Machine-learning estimates, not calculations

| Compound | Symmetry | Case | Functional | Remark | Result |
|---|---|---|---|---|---|
| monoclinic zirconium dioxide | - | defect pair of substitutional barium on the zirconium site and substitutional nitrogen on the oxygen site | surrogate HSE06 | - | E_b (energy released on pairing) for neutral defects 2.57 eV |
| diamond-cubic germanium | - | defect pair of interstitial fluorine and interstitial lithium | ML-HSE06 | - | E_b (energy released on pairing) for (F_i–Li_i)^× from F_i′ + Li_i^• 0.55 eV |
| silicon-I | - | defect pair of a scandium substitutional and interstitial fluorine | surrogate HSE06 | - | E_b (energy released on pairing) for E_F at the CBM 0.61 eV |
| ordered Hf0.5Zr0.5O2 | #7 | defect pair of substitutional nitrogen on the oxygen site and substitutional tellurium on the oxygen site, modeled as an ordered alloy | ML-HSE06 | shallow levels aren't counted | (5+/3+) level relative to the valence band maximum 1.35 eV |
| 4H-silicon carbide | - | diffusion of the Cl_C-V_C complex, q = -2 | surrogate r²SCAN | - | migration barrier 3.72 eV |
| β-gallium(III) oxide | - | molybdenum interstitial migration, q = +3 | estimated r²SCAN | - | migration barrier 1.41 eV |
| ferroelectric orthorhombic hafnia | - | defect pair of substitutional lanthanum on the hafnium site and interstitial iron | ML-HSE06 | - | E_b (energy released on pairing) for (La_Hf–Fe_i)^• from La_Hf′ + Fe_i^•• 0.64 eV |
| sapphire (aluminum oxide) | - | defect pair of substitutional hafnium on the aluminum site and interstitial manganese | ML-estimated HSE06 | shallow levels aren't counted | (4+/3+) level relative to the valence band maximum 1.22 eV |
| Si3N4 | P63/m | S migration by the interstitial mechanism, β-phase, charge +2 | ML-HSE06 | - | migration barrier 0.64 eV |
| rutile stannic oxide | - | diffusion of the C_Sn-V_Sn complex, q = -4 | ML-r²SCAN | - | migration barrier 2.46 eV |
| cubic indium(III) phosphide | #216 | defect pair of substitutional arsenic on the indium site and substitutional arsenic on the indium site | ML-HSE06 | - | E_b (energy released on pairing) for (As_In–As_In)^•• from As_In^• + As_In^• 0.34 eV |
| zinc-blende gallium(III) arsenide | #216 | defect pair of substitutional chlorine on the arsenic site and substitutional chlorine on the arsenic site | ML-predicted HSE06 | - | E_b (energy released on pairing) for (Cl_As–Cl_As)^× from Cl_As^× + Cl_As^× 0.7 eV |
| IGZO | #10 | defect pair of substitutional hafnium on the zinc site and substitutional tungsten on the indium site, modeled as an ordered alloy | surrogate HSE06 | - | E_b (energy released on pairing) for E_F at the VBM -1.39 eV |
| zinc-blende cadmium telluride | - | defect pair of substitutional iodine on the tellurium site and substitutional tungsten on the cadmium site | ML-HSE06 | - | E_b (energy released on pairing) for (I_Te–W_Cd)^•• from I_Te^• + W_Cd^• -0.12 eV |
| wurtzite GaN | P63mc | Al on Ga's site next to Sr on Ga's site | ML-HSE06 | - | E_b (energy released on pairing) for (Al_Ga–Sr_Ga)^• from Al_Ga^× + Sr_Ga^• 0.14 eV |
| cuprite copper(I) oxide | - | aluminum interstitial migration, q = +3 | ML-r²SCAN | - | migration barrier 0.74 eV |
| diamond (carbon) | - | defect pair of interstitial iron and interstitial oxygen | estimated HSE06 | shallow levels aren't counted | (+/-) level relative to the valence band maximum 3.05 eV |
| rutile germania | - | defect pair of substitutional cadmium on the germanium site and substitutional nitrogen on the oxygen site | ML-HSE06 | - | E_b (energy released on pairing) for E_F at midgap -0.01 eV |
| CuAu-type In0.5Ga0.5As | - | defect pair of substitutional tin on the gallium site and interstitial manganese, modeled as an ordered alloy | surrogate HSE06 | - | E_b (energy released on pairing) for E_F at the VBM -0.56 eV |
| fluorite cerium dioxide | - | defect pair of substitutional carbon on the oxygen site and interstitial copper | surrogate HSE06 | - | E_b (energy released on pairing) for neutral defects 2.04 eV |
| α-quartz silicon dioxide | - | defect pair of interstitial copper and interstitial potassium | ML-HSE06 | shallow levels aren't counted | (0/2-) level relative to the valence band maximum 7.54 eV |
| fcc platinum | - | vacancy-mediated vanadium diffusion on the platinum sublattice | ML-predicted r²SCAN | - | migration barrier 1.21 eV |
| wurtzite beryllia | - | diffusion of the As_O-V_O complex, q = +1 | ML-estimated HSE06 | - | migration barrier 3.69 eV |
| zinc-blende boron arsenide | - | defect pair of substitutional carbon on the arsenic site and substitutional gallium on the boron site | ML-predicted HSE06 | - | E_b (energy released on pairing) for neutral defects 0.46 eV |
| 2H-molybdenum disulphide | #194 | defect pair of substitutional phosphorus on the molybdenum site and interstitial manganese | surrogate HSE06 | shallow levels aren't counted | (+/0) level relative to the valence band maximum 1.27 eV |
| B4 zinc(II) oxide | - | defect pair of substitutional molybdenum on the zinc site and interstitial zinc | estimated HSE06 | - | E_b (energy released on pairing) for (Mo_Zn–Zn_i)^•• from Mo_Zn^• + Zn_i^•• + e⁻ 0.19 eV |
| ZnTe | F-43m | Ge migration by the interstitial mechanism, zinc-blende, charge +2 | estimated r²SCAN | - | migration barrier 0.89 eV |
| C-type scandia | - | defect pair of substitutional bromine on the oxygen site and interstitial copper | ML-estimated HSE06 | - | E_b (energy released on pairing) for (Br_O–Cu_i)^•••• from Br_O^• + Cu_i^••• -0.41 eV |
| zinc-blende Si0.5Ge0.5 | - | defect pair of substitutional tin on the germanium site and substitutional vanadium on the silicon site, modeled as an ordered alloy | surrogate HSE06 | - | E_b (energy released on pairing) for neutral defects 0.22 eV |
| zircon-type ZrSiO4 | - | defect pair of substitutional arsenic on the silicon site and substitutional phosphorus on the oxygen site | ML-estimated HSE06 | shallow levels aren't counted | (6+/4+) level relative to the valence band maximum 1.21 eV |
| zinc-blende gallium antimonide | #216 | defect pair of substitutional phosphorus on the antimony site and interstitial oxygen | ML-estimated HSE06 | - | E_b (energy released on pairing) for E_F at the VBM 0.52 eV |
| tetragonal stannous oxide | - | tungsten interstitial migration, q = +1 | ML-r²SCAN | - | migration barrier 1 eV |